Surrogate-model predictions

| formula | symmetry | system | method | remark | result |
|---|---|---|---|---|---|
| SiC | F-43m | Ta_Si–V_Si pair with charge -1, 3C | ML-HSE06 | - | migration barrier 4.74 eV |
| cubic BAs | F-43m | complex of carbon replacing an arsenic atom and molybdenum substituting for boron | estimated HSE06 | - | binding energy for E_F pinned at mid-gap 1.33 eV |
| InGaZnO4 | P2/m | nearest-neighbour pair of a single K atom replacing In and Ga on the Zn sublattice, an ordered alloy | ML-predicted HSE06 | - | binding energy at E_F = the conduction band's bottom 0.69 eV |
| orthorhombic YF3 | - | S_int in the +2 charge state | surrogate HSE06 | - | rate-limiting migration barrier 1.25 eV |
| Ni | Fm-3m | Be migration by the vacancy mechanism, fcc, on Ni's site, paired with a vacancy of Ni | estimated r2SCAN | - | migration barrier 1.09 eV |
| monoclinic HfO2 | - | W on the Hf sublattice in the first coordination shell of one Ni atom in an interstitial position | estimated HSE06 | - | binding energy at E_F = mid-gap 0.2 eV |
| Al2O3 | R-3c | Re migration by the interstitial mechanism, corundum, charge 0 | estimated r2SCAN | - | rate-limiting migration barrier 2.23 eV |
| monoclinic ZrO2 | - | Te_O-Be_i complex | surrogate HSE06 | shallow levels aren't counted | position of the +2/0 level above the VBM 4.17 eV |
| hexagonal La2O3 | - | Fe on La's site next to N on O's site | ML-predicted HSE06 | shallow levels aren't counted | location of ε(-2/-3) above the valence band edge 4.89 eV |
| wurtzite GaN | - | interstitial K beside Fe at a Ga site | ML-HSE06 | - | neutral complex dissociation energy 1.25 eV |
| β-Si3N4 | - | I substituting for N with Zr occupying one Si site as its nearest neighbour | ML-HSE06 | - | energy lowering upon pairing, I_N(0) + Zr_Si(-1) → I_N–Zr_Si(-1) 1.26 eV |
| Sc2O3 | - | mobile interstitial Ta with charge +1, bixbyite | ML-estimated HSE06 | - | activation energy for migration 2.28 eV |
| tetragonal SrTiO3 | I4/mcm | Ga on Sr's site next to Sc on Ti's site | estimated HSE06 | shallow levels aren't counted | E_C − ε(0/-2) 0.16 eV |
| diamond cubic Si | Fd-3m | one Si atom in an interstitial position immediately neighbouring Mg substituting for Si | estimated HSE06 | - | binding energy for E_F pinned at the valence band's top 3.37 eV |
| cubic Y2O3 | Ia-3 | complex of a B_Y substitution and a Ga_O substitution | ML-HSE06 | shallow levels aren't counted | ε(+3/+1) − E_V 2.82 eV |
| GaAs | - | Hf_int^+4, zinc-blende | ML-predicted HSE06 | - | migration barrier 2.39 eV |
| diamond | - | Be atom at an interstitial site beside an Ag_C substitution | surrogate HSE06 | shallow levels aren't counted | transition level above valence band (+1/0) 0.96 eV |
| AlN | P63mc | tantalum migration by the vacancy mechanism, wurtzite, on Al's site, paired with a vacancy of Al, charge -1 | surrogate r2SCAN | - | migration barrier 2.98 eV |
| AlAs | - | Sb in interstitial configuration in the +3 charge state, zinc-blende | ML-r2SCAN | - | migration enthalpy 1.73 eV |
| wurtzite ZnO | - | As_Zn-H_i pair | estimated HSE06 | - | pair binding energy at total charge 0 0.14 eV |
| bixbyite In2O3 | - | Sn-on-In substitution and an interstitial Cu atom on neighbouring sites | ML-predicted HSE06 | - | binding energy (Fermi level at the conduction band's bottom) -0.3 eV |
| GaSb | F-43m | diffusing Lu interstitials in the +3 charge state, zinc-blende | ML-r2SCAN | - | migration barrier 1.44 eV |
| zinc-blende InP | F-43m | nearest-neighbor pair of Na substituting for In and Be replacing an In atom | ML-predicted HSE06 | - | binding energy with the Fermi level at the valence band's top 0.63 eV |
| ZnSe | - | Be interstitial [+2], zinc-blende | ML-predicted r2SCAN | - | migration barrier 0.6 eV |
| rutile GeO2 | - | Si on Ge's site next to interstitial Co | ML-HSE06 | - | binding energy for Si_Ge(0) + Co_i(+2) → Si_Ge–Co_i(+2) 0.16 eV |
| In0.5Ga0.5As, with In and Ga in alternate (001) planes (the real alloy is mostly random) | - | Mn_i in charge state 0 | ML-HSE06 | - | migration barrier 0.33 eV |
| 2H-MoS2 | P63/mmc | Te substituting for S next to a Fe atom at an interstitial site | ML-estimated HSE06 | - | binding energy of the complex formed via Te_S(0) + Fe_i(0) → Te_S–Fe_i(0) -0.01 eV |
| rutile TiO2 | - | Be at an interstitial site paired with the K_i defect at nearest-neighbour distance | ML-predicted HSE06 | shallow levels aren't counted | +3/+2 thermodynamic level (from VBM) 3.11 eV |
| β-Ga2O3 | - | nearest-neighbour configuration of a single Cl atom replacing O and substitutional Sc on the Ga site | ML-estimated HSE06 | - | binding energy (positive if they attract) (Cl_O(+1) + Sc_Ga(0) → Cl_O–Sc_Ga(+1)) -0.13 eV |
| rhombohedral perovskite LaAlO3 | - | B_Al-In_La complex | ML-HSE06 | - | energy released by the reaction B_Al(+2) + In_La(0) → B_Al–In_La(+2) 0.34 eV |
| 2H-WSe2 | P63/mmc | Nb substituting for W in the first coordination shell of a single C atom replacing W | ML-HSE06 | - | binding energy when E_F lies at the valence band's top 0.29 eV |
| HfZrO4 | Pc | W_Hf substitution next to a V_Hf vacancy, an ordered alloy | ML-estimated HSE06 | shallow levels aren't counted | ε(-4/-5) − E_V 5.26 eV |